Surrogate-model predictions for known or invented materials

Within ML-r²SCAN+rVV10 and r²SCAN, rhombohedral RbDySe$_2$ (space group R-3m, no. 166) is found to have a hole Frohlich coupling of 2.1.